Estimated by a model fitted to DFT

We ran estimated r²SCAN+rVV10 on rhombohedral LaAlO3(11-20)/cubic antiperovskite K3AuO(110) and found that its work of separation is 0.6 J/m². We ran estimated r²SCAN+rVV10 on tetragonal FeNi(001)/tetragonal SrGa4(112) and found that its work of separation is 2.6 J/m². When L12 HfIr3(100)/monoclinic XeF4(10-2) is calculated with estimated r²SCAN+rVV10 (remark: this method failed a lab check: work of separation), the work of separation is 5.2 J/m². We ran estimated r²SCAN+rVV10 on the Ta(110)/B-terminated MgB2(0001) interface (remark: this method has passed no lab check, and failed one on pairs that react) and found that its work of separation is 7.6 J/m². We ran estimated r²SCAN+rVV10 on body-centered tetragonal In(101)/rhombohedral KErS2(10-14) (remark: this method failed a lab check: work of separation) and found that its work of separation is 0.6 J/m². We ran estimated r²SCAN+rVV10 on tetragonal CuInS2(101)/rhombohedral RbLuO2(10-14) and found that its work of separation is 0.6 J/m². We ran estimated r²SCAN+rVV10 on the Re(0001)/baddeleyite-type HfO2(111) interface (remark: this method failed a lab check: a work of adhesion's change between two substrates) and found that its work of separation is 1.5 J/m². When cubic FeCo(110)/monoclinic Ni3Sn4(001) is calculated with estimated r²SCAN+rVV10, the work of separation is 3.1 J/m². When orthorhombic RuB2(100)/cubic ThN(111) is calculated with estimated r²SCAN+rVV10, the work of separation is 3.8 J/m². When hexagonal Ti2AlC(0001)/cubic Laves phase ZrW2(110) is calculated with estimated r²SCAN+rVV10, the work of separation is 4.4 J/m². We ran estimated r²SCAN+rVV10 on rhombohedral ScBO3(10-14)/rhombohedral TlBiS2(10-14) and found that its work of separation is 0.5 J/m². We ran estimated r²SCAN+rVV10 on orthorhombic V2C(110)/cubic RuAl(110) and found that its work of separation is 4.9 J/m². We ran estimated r²SCAN+rVV10 on tetragonal MoO2(100)/hexagonal Pt2Si3(0001) and found that its work of separation is 1.6 J/m². We ran estimated r²SCAN+rVV10 on Pm-3m YbPd(110) on P42/mnm IrO2(110) and found that its work of separation is 2.9 J/m². We ran estimated r²SCAN+rVV10 on B2 HoRh(111)/rock-salt InTe(111) and found that its work of separation is 2.3 J/m². We ran estimated r²SCAN+rVV10 on orthorhombic Cr3C2(100)/CsCl-type NdCd(110) and found that its work of separation is 3.3 J/m². When fcc Co(100)/α-Pt2Si(101) is calculated with estimated r²SCAN+rVV10, the work of separation is 3.2 J/m². We ran estimated r²SCAN+rVV10 on TiO2(101) (I41/amd)/rhombohedral Sb2TeSe2(0001) and found that its work of separation is 0.3 J/m². We ran estimated r²SCAN+rVV10 on half-Heusler LiZnP(110)/tetragonal CuBSe2(101) and found that its work of separation is 1.1 J/m². We ran estimated r²SCAN+rVV10 on fcc Au(111)/rhombohedral NiTiO3(0001) (remark: this method failed a lab check: work of separation) and found that its work of separation is 1.2 J/m². We ran estimated r²SCAN+rVV10 on cubic Ir(110)/cubic CaO(100) (remark: this method failed a lab check: work of separation) and found that its work of separation is 1.2 J/m². When rhombohedral CdCN2(01-12)/tetragonal Si3Ge(110) [diamond structure (100)] is calculated with estimated r²SCAN+rVV10, the work of separation is 1.3 J/m². We ran estimated r²SCAN+rVV10 on cubic SrPd2(111)/fcc Pd(111) and found that its work of separation is 2.7 J/m². We ran estimated r²SCAN+rVV10 on hexagonal HfB2(0001)/orthorhombic CaTi2O4(001) and found that its work of separation is 2.7 J/m². When Pm-3m VIr3(110) on Fm-3m LaN(100) is calculated with estimated r²SCAN+rVV10 (remark: this method failed a lab check: work of separation), the work of separation is 3.3 J/m². When cubic LaNi2(100)/orthorhombic HfSi2(001) is calculated with estimated r²SCAN+rVV10, the work of separation is 3.1 J/m². When fcc Pd(100)/mullite-type Bi2Al4O9(010) is calculated with estimated r²SCAN+rVV10 (remark: this method failed a lab check: work of separation), the work of separation is 0.6 J/m². When L12 Ni3Si(111)/trigonal BaMg2Bi2(0001) is calculated with estimated r²SCAN+rVV10 (remark: this method failed a lab check: work of separation), the work of separation is 2 J/m². We ran estimated r²SCAN+rVV10 on cubic HfC(100)/C15 YRh2(100) and found that its work of separation is 2.7 J/m². When hexagonal Be(0001)/tetragonal MgSiAs2(101) is calculated with estimated r²SCAN+rVV10 (remark: this method failed a lab check: work of separation), the work of separation is 1 J/m². We ran estimated r²SCAN+rVV10 on orthorhombic Cu3Sn(100)/orthorhombic SiS2(100) (remark: this method failed a lab check: work of separation) and found that its work of separation is 0.2 J/m². When β-W(110)/tetragonal AgInS2(110) is calculated with estimated r²SCAN+rVV10 (remark: this method failed a lab check: work of separation), the work of separation is 2.8 J/m².